| Formula | Space group | System | Theory | me* [mₑ] |
|---|---|---|---|---|
| SiAsCl | Pca21 | - | ML-r²SCAN+rVV10 | 0.6 |
| triclinic C9H11BrN2O3 | No. 2 | - | ML-r²SCAN+rVV10 | 7 |
| monoclinic C10H7N5O2 | No. 9 | - | ML-r²SCAN+rVV10 | 7 |
| trigonal Sr2(OH)2FCl | No. 156 | - | ML-r²SCAN | 0.5 |
| trigonal FrFeW2O8 | No. 147 | - | ML-r²SCAN+U | 7 |
| monoclinic ordered Ca0.875Ba0.125Nb2O4 | No. 8 | carriers: electrons | ML-HSE06 with spin-orbit coupling where it matters, over all directions | 3 |
| monoclinic FrGaCr2O8 | No. 12 | - | ML-r²SCAN | 3 |
| tetragonal Ba6La5Nb2Ir3Pt2O30 | No. 84 | - | ML-r²SCAN | 9 |